According to ML-r²SCAN, a Pt₅GeSi(100) slab in P4/mmm has a work function φ of 4.94 eV.
According to an ML model of a dielectric-dependent hybrid + SOC, the interface of Ba₀.₅Pb₀.₅HfO₃ with BiYO₃, (001) orientation, at the in-plane lattice constant of Sr₀.₅Pb₀.₅HfO₃ (remark: this method failed a lab check) has a conduction band offset of BiYO₃ with respect to Ba₀.₅Pb₀.₅HfO₃ of -0.11 eV.
At the ML-r2SCAN+rVV10 level, Pd(111) on SiC(10−10) (4H structure) (remark: this method failed a lab check) shows an interfacial work of separation of 3.59 J m⁻².
According to ML-r²SCAN, Pr₃Ge₂O₈F in C2/c (at 300 K) has a κ_L (isotopically pure) of 2.07 W m⁻¹ K⁻¹.
According to ML-r2SCAN+rVV10, ScOCl in Pmmn (remark: without LO-TO splitting) has an ω_max(Γ) of 600 cm^-1.
According to ML-r2SCAN+rVV10 with HSE06 band edges, Fm-3m RbF(100) on F-43m TiNiSn(110) has a valence band offset of RbF with respect to TiNiSn of -5.84 eV.
At the ML-r²SCAN level, Ba₅Ir₂O₉Cl₂ in P6₃/mmc shows a m_h* of 12.9 m₀.
According to ML-PBE0, CuMg₄O₅ in C2/m has an estimated E_gap of 4.31 eV.
According to ML-r2SCANh, Ca₈MgZn₃W₄N₁₆ in P6₃/mcm has an estimated E_gap of 3.14 eV.
According to ML-HSE, AlCrZr₂O₆ in R3 has an estimated E_gap of 1.78 eV.
According to ML-r²SCAN, a CoAg₅Ge₃(111) slab in Amm2 has a work function φ of 4.43 eV.
According to ML-r²SCAN, Hf₉In₃Fe₂S₂ in Imm2 has an unscreened plasma frequency of 1.97 eV.
According to ML-RPBE, a Be₂Al₃As₃S₂(100) slab in Imm2 has a nitrogen adsorption energy calculated with the RPBE functional of 0.73 eV.
According to ML-r2SCAN+rVV10, the (010) surface of Na3GeSn3 in P21/c has a surface energy per unit area of 0.47 J m⁻².
At the ML-r²SCAN level, Na₃Ta₃S₆(BS₃)₂ in P6̄2m shows a m_h* of 2.41 m₀.
At the ML-r²SCAN level, La3Zn2Sn in P-3m1 shows a formation enthalpy of -0.51 eV atom⁻¹.
According to ML-r²SCAN, the (001) surface of Zr2HfN3 in I4/mmm has a work function φ of 1.93 eV.
According to ML-r²SCAN, Sc₃ZrAl₄ in Pmma has an unscreened plasma frequency of 2.85 eV.
At the ML-r2SCAN+rVV10 level, Tl₂NpPuSe₄ in P2/m shows a m_h* of 0.89 m₀.
According to ML-r2SCAN+rVV10, K₂TiI₄F₂ in C2/m has an average electron effective mass of 2.8 m₀.
At the ML-HSE level, W_Ti in Ti(SeO₃)₂ in P2₁/c (remark: further charges may be stable) shows a transition level ε(+/0) measured from the VBM of 3.12 eV.
According to ML-r²SCAN, a Sr₂GeSb(111) slab in Cmcm has a work function φ of 3.14 eV.
According to ML-r²SCAN, Na2SrF4 in Pbam has an estimated E_gap of 6.89 eV.
According to ML-r²SCAN, a single Ni ↔ Rh site swap in NiRhSi₂ in P2₁/m (charge: 0) has an E_f (close antisite pair) of 0.26 eV.